Surrogate-model predictions

crystal	method	remark	work of separation [J/m²]
interface between Rh(001) and YSi(010)	estimated r²SCAN+rVV10	this method has passed no lab check, and failed one on pairs that react	3.67
P63/mmc Co(0001) on top of Fm-3m Ca(111)	estimated r²SCAN+rVV10	-	2.57
R-3m PdCoO2(0001) on top of Fm-3m SnTe(111)	estimated r²SCAN+rVV10	this method failed a lab check: work of separation	2.76
Pnma PtSi(011) on Pnma ZrGe(010)	estimated r²SCAN+rVV10	-	2.69
Fd-3m MgIn2S4(100) on top of F-43m ZnSe(100)	estimated r²SCAN+rVV10	-	1.47
P21/c MoO2(10-1) on top of R32 Ni3S2(21-31)	estimated r²SCAN+rVV10	-	0.44
Im-3m V(100) on top of F-43m InP(100)	estimated r²SCAN+rVV10	this method failed a lab check: work of separation	3.63
P4/mmm K2PdCl4(001) on Fm-3m BaS(100)	estimated r²SCAN+rVV10	-	0.28
Fm-3m ZrC(100) on I41/amd Sn(110)	estimated r²SCAN+rVV10	-	1.48
Pmmm KAuO2(011) on top of Pna21 ZnSiN2(100)	estimated r²SCAN+rVV10	-	1.38
P6/mmm TaB2(10-11) on top of Pmmn CuTe(001)	estimated r²SCAN+rVV10	-	0.59
P4/nmm AgLaOS(001) on top of P63/mmc Al5C3N(0001)	estimated r²SCAN+rVV10	-	1.33